Values estimated by a neural network for materials that may not exist (not first-principles results)

With ML-r²SCAN+rVV10, we obtain for Fm-3m NiO(100) on I4/mmm TiGa3(101) (remark: this method failed a lab check) an ideal work of separation of 1.9 J/m².

Calculations on Ag (111) on a Bi₂Te₃ (0001) substrate with ML-r²SCAN+rVV10 (remark: this method failed a lab check) yield an ideal work of separation of 0.8 J/m².

With ML-r²SCAN+rVV10, we obtain for ZrH₂ (112) on a WS₂ (0001) substrate (remark: this method failed a lab check) an ideal work of separation of 0.9 J/m².

With ML-r²SCAN+rVV10, we obtain for cubic GeTe (100) on a LaSF (001) substrate (remark: this method failed a lab check) an ideal work of separation of 0.5 J/m².

Calculations on ZnPdF₆ (0001) on a hexagonal BN (0001) substrate with ML-r²SCAN+rVV10 (remark: this method failed a lab check) yield an ideal work of separation of 0.3 J/m².

Calculations on Fm-3m TiN(100) on R-3m YOF(0001) with ML-r²SCAN+rVV10 (remark: this method failed a lab check) yield an ideal work of separation of 0.5 J/m².

With ML-r²SCAN+rVV10, we obtain for Cmcm ZrSi2(010) on Pm-3m VTc(100), fit 2 (remark: this method failed a lab check) an ideal work of separation of 5.3 J/m².

Calculations on Fm-3m NiSi2(111) on P3121 GaAsO4(01-12) with ML-r²SCAN+rVV10 (remark: this method failed a lab check) yield an ideal work of separation of 1.3 J/m².